This thesis concerns Sr3Hf2(SiO4)3, which has an ML-estimated band gap of 6.37 eV.
Nominal ML-estimated band gap of Tm2Te2S: 0.14 eV
The ML-estimated index of refraction of BaTi(SiSe3)3 (P-6c2) is on the order of 2.8.
AgOSeY? ML-estimated thermal conductivity λ is 4.55 W/mK.
yeah Mn13Mg126 has an ML-estimated tensile modulus of 56 gigapascals
Figure 3. Structure of As3Mg3Nd, whose ML-estimated bulk modulus is 52 GPa.
Take the ML-estimated high-frequency relative permittivity of In0.37Ga0.63N to be 5.5.
The ML-estimated refractive index of GeW3O8 is 2.55 (room temperature).
This thesis concerns RbBSe2, which has an ML-estimated band gap of 2.2 eV.
Furthermore, CsLaTe2 exhibits an ML-estimated band gap E_g of 2.78 electron-volts.
NbAgS2O7, ML-estimated forbidden gap: 3.1 eV (RT)
TlZn2Sn2 is characterized by a room-temperature ML-estimated average atomic volume of 24.0 Å³.